Estimates, from a fitted model

Table. ML-estimated volume per atom [Å³].
C6MgN6Na4O6 = 12.9
Br2C5H2NS = 15.7
Br12CoY7 = 30
Ba2Ge3Pd = 27
Be3ClNa4O12P3 = 12.5
K2BaP4O12 = 15.2
GeNaO4Tb = 14.1
Eu2Nd2O9Zr2 = 14.8
Zn4OF6 = 11.4
Br4Cr2O6Te = 21
FeH16C8Cl2O2 = 9.8
HoI6Na3 (P21/c) = 38
Ge5Nd2Os3 = 17.9
CuHoO3 = 11.8
Zn0.009Ti1.034Fe0.877Mn0.081H2 = 8.1
SbScYb = 26
AgDyMg = 23
Ba3Ga3Ge2NbO14 = 14.6
RbNdMnBi2Te6 = 34
Cs3Ga2Nb2Se11Te5 = 32
C2CrI2In6O6 = 19.8
Ag2O3P = 13.5
BFeIn3O9Si = 11.4
Br3GaH9SbTe3 = 21
AsDyPt (P-62m) = 19.7
Hf2N3O2P = 11.6
K2TlBiCl6 = 31
Fe4Si14Tm5 = 15.7
Na9O2 = 28
C9H5.52Li0.48I5N2S4 = 19.3
Bi1.8Sb0.2O3 = 16.4
Hf4O5 = 12.3